Surrogate-model predictions

When LiGa(100) covered by Ru(0001) is calculated with estimated r2SCAN+rVV10, the work of separation is 2.96 J/m².
When Fm-3m Al(111) on Fm-3m PaN(100) is calculated with estimated r2SCAN+rVV10, the work of separation is 1.97 J/m².
We ran estimated r2SCAN+rVV10 on OsSb<sub>2</sub>(110) covered by LaTaO<sub>4</sub>(001) and found that its work of separation is 0.61 J/m².
When CaMg<sub>2</sub>As<sub>2</sub>(10-11) covered by LaAsTe(001) is calculated with estimated r2SCAN+rVV10, the work of separation is 0.8 J/m².
We ran estimated r2SCAN+rVV10 on Na(110)/HfSi(210) (remark: this method has passed no lab check, and failed one on pairs that react) and found that its work of separation is 1.08 J/m².
We ran estimated r2SCAN+rVV10 on InP(110) covered by YPd<sub>3</sub>(100) (remark: this method failed a lab check: work of separation) and found that its work of separation is 2.41 J/m².
When R-3m LaCuO2(01-12) on I-42d CuGaS2(101) is calculated with estimated r2SCAN+rVV10, the work of separation is 1.01 J/m².
We ran estimated r2SCAN+rVV10 on trigonal SiO<sub>2</sub>(10-10) covered by AlB2-type YSi<sub>2</sub>(10-11) (remark: this method failed a lab check: work of separation) and found that its work of separation is 2.25 J/m².
We ran estimated r2SCAN+rVV10 on monoclinic MoO<sub>2</sub>(010) covered by Cu<sub>2</sub>SnTe<sub>3</sub>(121) and found that its work of separation is 0.6 J/m².
We ran estimated r2SCAN+rVV10 on Ni(001)/MoO<sub>2</sub>(−101) (remark: this method has passed no lab check, and failed one on pairs that react) and found that its work of separation is 2.15 J/m².
We ran estimated r2SCAN+rVV10 on Fm-3m LaTe(100) on P63/mmc Ti2InN(10-10) and found that its work of separation is 1.04 J/m².
We ran estimated r2SCAN+rVV10 on AuSn(10-10) covered by FeNi(001) and found that its work of separation is 2.59 J/m².
We ran estimated r2SCAN+rVV10 on CuAl(001) covered by Bi(0001) and found that its work of separation is 1.02 J/m².
We ran estimated r2SCAN+rVV10 on Au(001) on Ga-ended Ti2GaC(0001) (211 MAX structure) (remark: this method has passed no lab check, and failed one on pairs that react) and found that its work of separation is 2.68 J/m².
We ran estimated r2SCAN+rVV10 on Fd-3m YNi2(110) on Fd-3m ZnAl2S4(110) (remark: this method failed a lab check: work of separation) and found that its work of separation is 2.37 J/m².
We ran estimated r2SCAN+rVV10 on W<sub>2</sub>C(101) covered by Zr<sub>5</sub>Te<sub>6</sub>(10-10) and found that its work of separation is 2.78 J/m².
We ran estimated r2SCAN+rVV10 on cubic HfO<sub>2</sub>(111) covered by RbDyS<sub>2</sub>(0001) and found that its work of separation is 0.22 J/m².
When P63/mmc Hf2S(10-12) on P63/mmc Zr(10-10) is calculated with estimated r2SCAN+rVV10, the work of separation is 3.48 J/m².
When Pnma ThS2(001) on P63/mmc WS2(0001) is calculated with estimated r2SCAN+rVV10, the work of separation is 0.39 J/m².
When Fm-3m Ag(111) on Fm-3m ThGe(100) is calculated with estimated r2SCAN+rVV10, the work of separation is 1.8 J/m².
We ran estimated r2SCAN+rVV10 on FeSe<sub>2</sub>(001) covered by Ag<sub>3</sub>Sn(001) (remark: this method failed a lab check: work of separation) and found that its work of separation is 1.37 J/m².
When Cmcm CrB(010) on Fm-3m BaO(100) is calculated with estimated r2SCAN+rVV10 (remark: this method failed a lab check: work of separation), the work of separation is 1.18 J/m².
We ran estimated r2SCAN+rVV10 on NdPt<sub>2</sub>(110) covered by ZrB<sub>2</sub>(10-11) and found that its work of separation is 3.36 J/m².
We ran estimated r2SCAN+rVV10 on BaTe(100) covered by FeNi<sub>3</sub>(100) (remark: this method failed a lab check: work of separation) and found that its work of separation is 1.39 J/m².